Compound & Symmetry & Method & Resistivity at 300 K [μΩ cm] \\
\hline
Pd5Mo9NiTi3 & P-3m1 & ML-r²SCAN & 56 \\
Se2Au & Cmcm & ML-GGA-PBEsol & 35.9 \\
La13Pd3Se7S10 & P4/mmm & ML-PBEsol + spin-orbit coupling & 68 \\
CaC6 & P1 & ML-r²SCAN & 21.1 \\
Ir2Os4Hf3Cu3 & P4/mmm & ML-r²SCAN & 14.1 \\
Zr6ON & R32 & ML-r²SCAN & 150 \\
Sc6CrGa2 & P-62m & ML-GGA-PBEsol & 110 \\
AuAgCuMg & I4/mmm & ML-r²SCAN & 4.09 \\
Ag2Sb3 & P4/m & ML-r²SCAN & 32.8 \\
MgTaB & Cmcm & ML-r²SCAN & 13.7 \\
Sc4AsS3 & Pm-3m & ML-r²SCAN & 24.9 \\
Zn5Pd6Sc & P4/mmm & ML-r²SCAN & 10.1 \\
Sc2InS & Ima2 & ML-PBEsol + spin-orbit coupling & 44.0 \\
VB2 & P6/mmm & ML-r²SCAN & 8.6 \\
Sc7Ga4Si4Ir7Pd12 & Im-3m & ML-GGA-PBEsol & 45.5 \\
GaNb2Ti & Ama2 & ML-r²SCAN & 112 \\
BaCu2Rh5 & Immm & ML-r²SCAN & 30.8 \\
Rh7Pt14Cd2Na & R3m & ML-r²SCAN & 30.0 \\
MgSnB2Pd7 & P-62m & ML-r²SCAN & 16.5 \\
Tc3Fe15Ga4B8 & Pmmm & ML-r²SCAN & 88 \\
AuSn3Ni7Al21Ta16 & P4/mmm & ML-r²SCAN & 35.3 \\
Fe7Ge4 & Cmcm & ML-r²SCAN & 75 \\
Hf3P & P6_322 & ML-r²SCAN & 110 \\
Mg3Al10Si4Pd3Ru6 & P4/nbm & ML-PBEsol + spin-orbit coupling & 32.3 \\